Surrogate-model predictions

zinc-blende InP, vacancy-mediated Ni diffusion on the In sublattice, q=-2 by ML-predicted HSE → migration barrier 2.07 eV
SiC [F-43m], N migration by the vacancy mechanism, 3C, on C's site, paired with a vacancy of C, charge +3 by ML-r²SCAN → migration barrier 4.76 eV
Ir [Fm-3m], O migration by the vacancy mechanism, fcc, on Ir's site, paired with a vacancy of Ir by estimated r²SCAN → migration barrier 1.7 eV
rock-salt MgO, vacancy-mediated Br diffusion on the O sublattice, q=+3 by ML-predicted r²SCAN → migration barrier 2.7 eV
ordered crystalline ZnGaInO₄, interstitial W diffusion, q=+2 by surrogate HSE → migration barrier 1.48 eV
WC-type TaN, vacancy-mediated Sr diffusion on the Ta sublattice by ML-estimated r²SCAN → migration barrier 4.28 eV
ordered zinc-blende Si₀.₅Ge₀.₅, interstitial Ta diffusion, q=-1 by ML-estimated r²SCAN → migration barrier 1.99 eV
orthorhombic Si₂N₂O, interstitial Mn diffusion, q=0 by ML-r²SCAN → migration barrier 0.45 eV
tetragonal SnO, interstitial Mg diffusion, q=+2 by estimated r²SCAN → migration barrier 0.69 eV
monoclinic HfO₂, interstitial Cr diffusion, q=0 by ML-r²SCAN → migration barrier 2.54 eV
GeO2 [P3121], I migration by the vacancy mechanism, α-quartz, on O's site, paired with a vacancy of O, charge -1 by ML-r²SCAN → migration barrier 3.72 eV
diamond-cubic Ge, interstitial K diffusion, q=+1 by ML-predicted r²SCAN → migration barrier 1.26 eV
hexagonal La₂O₃, interstitial Zr diffusion, q=+2 by ML-predicted HSE → migration barrier 1.59 eV
zircon-type ZrSiO₄, interstitial Nb diffusion, q=+5 by ML-predicted r²SCAN → migration barrier 1.51 eV
ZnTe [F-43m], Si migration by the interstitial mechanism, zinc-blende, charge 0 by ML-predicted r²SCAN → migration barrier 0.56 eV
θ-Al₂O₃, interstitial Mo diffusion, q=+3 by estimated HSE → migration barrier 1.39 eV